Machine-learned estimates follow: all values approximate what the named method would give, and none is a calculation or measurement. Some random noise has been added.

Question: For Co at an interstitial site at the junction of Nb3In and Si(111) (remark: an idealized interface), what is the segregation energy (final minus initial energy as the dopant leaves the semiconductor interior for the best interface site) in surrogate r2SCAN? Answer: -2.3 eV.
For reference, the surrogate r2SCAN segregation energy per dopant atom for the Fe interstitial at the interface that Ge(001) forms with Nb (remark: an idealized interface) is about -2.7 eV.
Within surrogate r2SCAN, the segregation energy (best interface site versus semiconductor bulk, negative values favour pile-up) for one Ag atom in an interstitial position in the interfacial region of Re (hcp)/Si(110) (remark: an idealized interface) comes to -1.70 eV.
The predicted neutral-interstitial binding energy for the complex formed when Fe at an interstitial site joins the vacancy-dopant cluster PV in diamond-cubic Ge (Fd-3m, No. 227), using surrogate HSE06, is about 3.9 eV.
The relaxed separation work obtained with surrogate r2SCAN for the Au(111)-on-MgWO4(010) (wolframite type) interface carrying F at 5.1 atoms per nm² (remark: not checked against measurements) is 0.68 J m⁻².
For N at the C position next to W at an interstitial site in 3C-SiC (No. 216), the surrogate HSE06 E_b (neutral pair from neutral constituents, energy cost of separating the pair) is 1.2 eV.
The surrogate HSE06 data give the E_bind (positive if bound) for neutral pair from neutral constituents for Be on Ge's site next to interstitial Au in zinc-blende SiGe (F-43m, an ordered alloy) as 1.5 eV.
For reference, the surrogate HSE06 E_b (energy cost of separating the pair) for neutral defects for a defect pair of a sodium interstitial and an antimony-on-phosphorus substitution in zinc-blende indium phosphide (F-43m, cubic) is 0.7 eV.
The relaxed work of separation (cost per unit area of detaching the film, with the impurity on the more favourable face) that surrogate r2SCAN+rVV10 assigns to the interface between Nb(110) and ZrO2(100) (polar orthorhombic hafnia structure) containing an amount of N equivalent to 0.80 ML (remark: this method failed a lab check: a work of adhesion's change between two substrates) is 2.38 J m⁻².
The surrogate HSE06 result for the total binding energy (neutral cluster relative to all its separate neutral parts, positive if bound) of a cluster of two Sn and one S substituted next to a vacancy in diamond cubic elemental silicon (Fd-3m, No. 227) is 4.36 eV.
Checked the surrogate r2SCAN relaxed work of separation (impurity left on the energetically preferred surface) for CoAl(110) on WSi-terminated W5Si3(110) (W5Si3 type) with Cr at 0.42 monolayer coverage between them (remark: not checked against measurements) and got 3.33 J m⁻².
Method: surrogate r2SCAN+rVV10; property: relaxed work of separation; structure: the Fe(110)/RuSi(110) (caesium chloride type) interface after the addition of 0.17 ML of F (remark: this method has passed no lab check, and failed one on pairs that react); value: 3.13 J m⁻².
The surrogate r2SCAN+rVV10 result for the film-substrate work of separation (including relaxation, with the impurity remaining on the surface where it is more stable) of the NiAl(110)/V2C(111) (ζ-Fe2N type) interface after the addition of F impurities at 3.0e14 cm⁻² (remark: this method has passed no lab check, and failed one on pairs that react) is about 1.64 J m⁻².
According to surrogate r2SCAN+rVV10, the film-substrate work of separation (including relaxation, with the impurity remaining on the surface where it is more stable) for LaPO4(001) (monazite type) coated with Ir(111), with H at an areal density of 12.0 nm^-2 at the boundary (remark: this method failed a lab check: a work of adhesion's change between two substrates) equals 0.5 J m⁻².
The surrogate HSE06 result for the trapping energy (energy released when the neutral cluster binds one more neutral interstitial) of interstitial Al bound to a vacancy with four Ga on neighbouring lattice sites in diamond cubic Si is 3.0 eV.
The surrogate r2SCAN number for the dopant segregation energy of an interface between amorphous Al0.7Ca0.3O1.35 and SiGe3(001) containing an interstitial Au atom (remark: an idealized interface; a learned potential made the glass) is -1.4 eV.
Note on sodium in an interstitial position adjacent to a substitutional nitrogen impurity at the sulfur site in molybdenite (MoS₂) (No. 194): complex binding energy for neutral defects (energy cost of separating the pair) with surrogate HSE06 is 2.0 eV.
This section concerns one Ta atom in an interstitial position placed at the NbAl3-on-Si(001) interface (remark: an idealized interface), whose dopant segregation energy (positive if the dopant prefers the semiconductor interior to every interface site) in surrogate r2SCAN is -2.6 eV.
